Estimates for ideal, clean interfaces

formula  theory  remark  work of separation [J/m^2]
film of cubic ScNi2 (111) on tetragonal InGaAs2 (001) [zincblende (100)]  estimated r2SCAN+rVV10  this method failed a lab check: work of separation  2.7
film of trigonal Ta2N (0001) on cubic Na (111)  estimated r2SCAN+rVV10  -  1.8
P41212 SiO2(101) on R-3c IrF3(0001)  estimated r2SCAN+rVV10  -  1.5
film of hexagonal AlN (10-10) on trigonal Nd2O2Se (01-11)  estimated r2SCAN+rVV10  -  1.4
CoO-terminated PtCoO2 (01−11)–Ce (111) interface  estimated r2SCAN+rVV10  this method has passed no lab check, and failed one on pairs that react  4
Cmcm ZrGe2(021) on Cmcm Hf3AlN(001)  estimated r2SCAN+rVV10  -  2.7
R-3 Ba2BiSbO6(10-14) on Imma Zn2SnO4(010) [spinel (110)]  estimated r2SCAN+rVV10  -  1.6
Pm-3m VIr3(100) on P42/nmc HfO2(100)  estimated r2SCAN+rVV10  this method failed a lab check: work of separation  2.4
film of rhombohedral Bi (01-12) on cubic Si (110)  estimated r2SCAN+rVV10  this method failed a lab check: work of separation  1.5
film of trigonal PtSe2 (0001) on hexagonal MoTe2 (0001)  estimated r2SCAN+rVV10  this method failed a lab check: work of separation  0.4
film of orthorhombic YSi (111) on trigonal Nd2O2S (0001)  estimated r2SCAN+rVV10  this method failed a lab check: work of separation  1.1
film of cubic PrH2 (110) on cubic MgTe2 (110)  estimated r2SCAN+rVV10  this method failed a lab check: work of separation  1.6
P63mc CdS(0001)B on R-3m Bi2Te2Se(0001)  estimated r2SCAN+rVV10  -  0.3
film of cubic Mo (100) on cubic PrHg (100)  estimated r2SCAN+rVV10  -  3.2
P63/mmc Pm(0001) on P6222 TaGe2(0001)  estimated r2SCAN+rVV10  -  3
film of hexagonal SrPd5 (0001) on orthorhombic BaCl2 (001)  estimated r2SCAN+rVV10  this method failed a lab check: work of separation  0.8
film of cubic ScSb (100) on orthorhombic Zr3AlN (001)  estimated r2SCAN+rVV10  -  2.1
film of orthorhombic PtGe2 (110) on rhombohedral Sb (0001)  estimated r2SCAN+rVV10  -  0.5
film of rhombohedral RbSmSe2 (10-14) on monoclinic SrAl4O7 (001)  estimated r2SCAN+rVV10  -  0.9
film of hexagonal Co (10-10) on rhombohedral Y2C (0001)  estimated r2SCAN+rVV10  -  3.3
Be(0001) on Al-ended LiAlO2(101) (γ-LiAlO2 structure)  estimated r2SCAN+rVV10  this method failed a lab check: a work of adhesion's change between two substrates  1.1
film of orthorhombic NiSb2 (101) on cubic ZnSe2 (100)  estimated r2SCAN+rVV10  this method failed a lab check: work of separation  0.7
film of cubic BaNbO3 (100) on cubic Si (100)  estimated r2SCAN+rVV10  this method failed a lab check: work of separation  1.5
film of W (111) (Im-3m) on hexagonal Ti3AlC2 (0001)  estimated r2SCAN+rVV10  -  4.2
CaSnO3 (001)–Sr (001) interface  estimated r2SCAN+rVV10  this method failed a lab check: a work of adhesion's change between two substrates  2.3
Pnma Ca2Ge(011) on P42/mnm MgF2(100)  estimated r2SCAN+rVV10  -  0.6
film of orthorhombic Nb2B3 (010) on cubic RbAu (110)  estimated r2SCAN+rVV10  this method failed a lab check: work of separation  1.5
film of rhombohedral PdCoO2 (0001) on rhombohedral RbLaS2 (10-14)  estimated r2SCAN+rVV10  this method failed a lab check: work of separation  1.9
film of cubic Cu (100) on SiO2 (100) (I-42d)  estimated r2SCAN+rVV10  this method failed a lab check: work of separation  1.7
R-3m Bi(01-12) on I41/a CaWO4(101)  estimated r2SCAN+rVV10  this method failed a lab check: work of separation  0.3
film of triclinic Nb2Se9 (010) on tetragonal CdSiAs2 (101)  estimated r2SCAN+rVV10  -  0.5
Sr(001) on HfO2(001) (tetragonal zirconia structure)  estimated r2SCAN+rVV10  this method failed a lab check: a work of adhesion's change between two substrates  1.1